# Properties predicted by machine learning for known or invented materials (not simulated directly)

compound & symmetry & system & theory & antisite pair formation energy (nearby sites) [eV] \\
\hline
C7H7MgNO6 & C2/c & N and H on each other's sites, charge: 0 & ML-r²SCAN & 0.76 \\